Approximate values from a learned model for real and hypothetical materials.

[ML-DFT-r2SCAN] Mg2ZrSn2S8 (001) surface (space group P212121, no. 19): ionization energy = 6.63 eV